{"compound": "monolayer arsenene on TaC(100)", "method": "ML-r2SCAN+rVV10", "work per unit area to rigidly separate the interface [J/m²]": 0.9}
{"compound": "ML TiS₃ on an Os(0001) electrode", "method": "ML-r2SCAN+rVV10", "work per unit area to rigidly separate the interface [J/m²]": 3.0}
{"compound": "MnCo₂Se₄", "space_group": "Fd3̄m, no. 227", "method": "ML-r2SCAN+rVV10", "remark": "without LO-TO splitting", "ω_max(Γ) [cm^-1]": 293}
{"compound": "KGe₃N₃", "space_group": "C2/m, no. 12", "method": "ML-DFT-r2SCAN", "estimated E_g [eV]": 1.6}
{"compound": "Co₃As₂", "space_group": "P3̄m1, no. 164", "method": "ML-DFT-HSE06", "estimated E_g [eV]": 0.0}
{"compound": "CaSr₂Ge₂P₄", "space_group": "Cmc2₁, no. 36", "system": "(100) slab", "method": "ML-DFT-r2SCAN", "γ_surf [J/m²]": 0.7}
{"compound": "ZrCu₅/3C-SiC(001) interface", "method": "ML-DFT-r2SCAN", "interfacial energy per unit area (γ_int) [J/m²]": 1.5}
{"compound": "OsMn₄N₄", "space_group": "P1̄, no. 2", "method": "ML-DFT-r2SCAN", "heat of formation [eV per atom]": -0.3}
{"compound": "amorphous Sr–Al–O–N (36.2 at.% Sr, 14.8 at.% Al, 30.4 at.% O and 18.6 at.% N)", "method": "ML-r2SCAN+rVV10", "remark": "a learned potential made the glass", "Young's modulus E [GPa]": 67}
{"compound": "cubic NaBr(100)/rhombohedral AlF₃(101̄4) heterostructure, lattice match 3", "method": "ML-r2SCAN+rVV10 with HSE06 band edges", "VBO (NaBr − AlF₃) [eV]": 5.0}
{"compound": "W₂CsF₁₂", "space_group": "P1̄, no. 2", "method": "ML-r2SCAN+U+rVV10", "effective hole mass [mₑ]": 31}
{"compound": "V2S", "space_group": "Pbcm", "system": "(100) surface", "method": "ML-DFT-r2SCAN", "γ_surf [J/m²]": 1.3}